Estimates, from a fitted model

For each compound: ML-estimated energy gap [eV]; ML-estimated formation energy [eV/atom]
La2MnNi0.5Fe0.5O6, 1.33, -2.9
BaRbB$_5$O$_9$, 4.28, -2.8
AgBr$_{0.85}$I$_{0.15}$, 2.31, -0.46
Eu0.85Mg0.15TmCuS3, 1.97, -1.9
In$_{0.95}$Ga$_{0.05}$P, 1.43, -0.35
Cd$_{0.95}$Mg$_{0.05}$Se, 1.89, -0.76
GaYS$_3$, 2.87, -1.7
AgAl$_{0.16}$In$_{0.84}$Te$_2$, 1.17, -0.32
Ag$_3$TiLiTe$_4$, 1.36, -0.48
Mo$_2$Na$_2$O$_7$, 3.50, -2.1
HgSmRbTe$_3$, 1.62, -1.1
Na$_3$Ga$_{0.2}$Al$_{0.8}$N$_2$ (Ia$\bar{3}$, #206), 2.04, -0.56
Sr2GdNbO6 (P21/c), 3.97, -3.4
Cs$_3$Sb$_{0.1}$Tb$_{1.9}$Cl$_9$, 5.41, -2.5
Cu$_3$Sn$_2$LiS$_6$, 1.34, -0.59
PPbO3, 4.28, -2.0
TlErEuSe$_3$, 1.64, -1.8
LaV$_{0.97}$As$_{0.03}$O$_4$, 3.44, -3.2
ScAs$_{0.05}$N$_{0.95}$, 1.11, -2.1
Na$_6$Zn$_{0.9}$Hg$_{0.1}$Se$_4$, 2.75, -1.2
SnCuBa$_2$Se$_3$S$_2$, 1.43, -1.3
HoFe0.2Cr0.8O3, 2.36, -3.1
Sb2S0.08Se2.92, 1.15, -0.26
NaIn$_{0.93}$Fe$_{0.07}$O$_2$, 3.13, -1.9